Neural-network predictions for known or invented materials:

formula; space group; method; Young's modulus of elasticity [GPa]
Cu3FeSe4; P-43m; ML-r2SCAN; 43.5